1. Ag4Fe8In in Pmm2: ML-r²SCAN interband imaginary permittivity ε″ at 1.5 eV 21.1